Neural-network predictions for known or invented materials (not calculations)

crystal, space group, system, functional, remark, result
CuSi2, I4/mmm, (103) surface, ML-DFT-r2SCAN, -, vacuum work function 4.61 eV
tetragonal Co2B (101) contact on spinel ZnCr2O4 (100), -, -, ML-r2SCAN+rVV10 with HSE06 band edges, this method failed a lab check, n-type Schottky barrier 2.27 eV
K0.5Ag0.5SbO3/Sr0.5Pb0.5TiO3 on SrTiO3(001), -, -, an ML model of a dielectric-dependent hybrid+SOC, this method failed a lab check, band offset VBM(K0.5Ag0.5SbO3) − VBM(Sr0.5Pb0.5TiO3) -0.71 eV
C6H12O4·H2O, C2, -, ML-r2SCAN+rVV10, -, estimated energy band gap 5.68 eV
ZrTaRu2, Fm-3m, (100) surface plane, ML-r2SCAN+rVV10, -, specific surface energy 2.72 J/m^2
MnFeSi, Pnma, (001) surface, an ML model of the study of adsorption in HSE06 (starting from r2SCAN+rVV10's structures), -, energy of sulfur adsorption with the Heyd–Scuseria–Ernzerhof (HSE06) functional -2.12 eV
MgTe, F-43m, V on Te's site, ML-r2SCAN+rVV10 with HSE06 band edges, further charges may be stable, (0/−1) level relative to the valence band maximum 1.89 eV
amorphous Ni83Pb17 oxide, -, -, ML-r2SCAN with HSE06's shift, a learned potential made the glass; this method failed a lab check, estimated Tauc bandgap E_g 3.22 eV
"amorphous S-Ga-As (17 at.% Ga and 7 at.% As, balance S)", -, -, ML-r2SCAN+D3, a learned potential made the glass, estimated energy gap excluding band tails 1.67 eV
Ac4InTe3, Imm2, (001) surface plane, an ML model of the study of adsorption in HSE06+D4 (starting from r2SCAN's structures), -, energy of adsorption of hydrogen from D4-corrected HSE06 -0.46 eV
Fm-3m LaS(100) on Fm-3m CaTe(100), -, -, ML-r2SCAN+rVV10 with HSE06 band edges, this method failed a lab check, n-type Schottky barrier 0.10 eV
"tetragonal Ba2SnO4 (001)/cubic InP (100) junction, coincidence cell 2", -, -, ML-r2SCAN+rVV10 with HSE06 band edges, -, band offset VBM(Ba2SnO4) − VBM(InP) -2.11 eV
Li2SnO3, Cmc21, -, ML-DFT-r2SCAN, -, electronic dielectric constant 3.20
Sc6Ni12Pt4Si7, F-43m, -, ML-DFT-r2SCAN, -, estimated energy band gap 0.00 eV
BeRu/a-HfO2 interface, -, -, ML-DFT-r2SCAN, a learned potential made the glass, unrelaxed interfacial separation energy per unit area 2.98 J/m^2
"amorphous Pb-B-P (23 at.% B and 19 at.% P, balance Pb)", -, -, ML-DFT-r2SCAN, a learned potential made the glass, density 7.71 g/cc